Machine-learning estimates, not calculations

| crystal | functional | remark | W_sep [J m⁻²] |
|---|---|---|---|
| cubic Ta3Al2C(100)/body-centered tetragonal indium(001) | ML-predicted r2SCAN+rVV10 | - | 2.5 |
| P63/mmc Ru2B3(10-12) on P4/nmm LaCuOS(001) | ML-predicted r2SCAN+rVV10 | this method failed a lab check: work of separation | 2.4 |
| bcc sodium(100)/orthorhombic Bi2TeO5(100) | ML-predicted r2SCAN+rVV10 | this method failed a lab check: work of separation | 0.7 |
| cubic iron(110)/cubic TiIr3(110) | ML-predicted r2SCAN+rVV10 | - | 5.1 |
| fcc cobalt(100)/A15 Nb3Au(100) | ML-predicted r2SCAN+rVV10 | - | 4 |
| Fd-3m YIr2(111) on P63/mmc LiO(0001) | ML-predicted r2SCAN+rVV10 | this method failed a lab check: work of separation | 3.7 |
| Pd(001) on Mo2C(110) (ζ-Fe2N structure) | ML-predicted r2SCAN+rVV10 | this method has passed no lab check, and failed one on pairs that react | 4.2 |
| strontium(001) coating on molybdenum disilicide (110) (molybdenum disilicide type) | ML-predicted r2SCAN+rVV10 | this method has passed no lab check, and failed one on pairs that react | 1.5 |
| nickel(001) coating on B-terminated ditungsten boride (001) (CuAl2 type) | ML-predicted r2SCAN+rVV10 | this method has passed no lab check, and failed one on pairs that react | 4.5 |
| cubic potassium magnesium fluoride (100)/cubic platinum diphosphide (100) | ML-predicted r2SCAN+rVV10 | - | 0.5 |
| Pm-3m TmMg(100) on R-3m Sr2NI(11-20) | ML-predicted r2SCAN+rVV10 | this method failed a lab check: work of separation | 1.2 |
| hexagonal magnesium diboride (0001)/cubic ZrMo2(111) | ML-predicted r2SCAN+rVV10 | - | 7.3 |
| hexagonal Hf3Al3C5(0001)/cubic MgAg(100) | ML-predicted r2SCAN+rVV10 | - | 2.4 |
| I-42d ZnSnP2(100) on Fd-3m Si(110) | ML-predicted r2SCAN+rVV10 | - | 1.8 |
| tetragonal lanthanum oxyfluoride (100)/cubic cadmium sulfide (110) | ML-predicted r2SCAN+rVV10 | - | 1.2 |
| zinc-blende beryllium telluride (110)/cubic silicon(111) | ML-predicted r2SCAN+rVV10 | - | 1.2 |
| Fd-3m LuRh2(100) on Fm-3m LiBr(100) | ML-predicted r2SCAN+rVV10 | this method failed a lab check: work of separation | 0.7 |
| Fm-3m Co2FeAl(111) on P63/mmc VP(10-10) | ML-predicted r2SCAN+rVV10 | - | 3.8 |
| C2/m Pt3Si(10-1) on P4/mmm MnGa(001) | ML-predicted r2SCAN+rVV10 | - | 4 |
| P4/mmm CoPt(001) on R-3 CaSnO3(10-14) | ML-predicted r2SCAN+rVV10 | this method failed a lab check: work of separation | 2 |
| hexagonal carbon(0001)/cubic cadmium sulfide (111)A | ML-predicted r2SCAN+rVV10 | this method failed a lab check: work of separation | 0.3 |
| P63/mmc Nb2AlC(0001) on P-3m1 Nd2O2Se(0001) | ML-predicted r2SCAN+rVV10 | this method failed a lab check: work of separation | 2.1 |
| Cmcm LaRh(010) on P-4m2 InGaSb2(001) [zincblende (100)] | ML-predicted r2SCAN+rVV10 | this method failed a lab check: work of separation | 1.6 |
| rock-salt sodium iodide (100)/cubic calcium sulfide (100) | ML-predicted r2SCAN+rVV10 | - | 0.3 |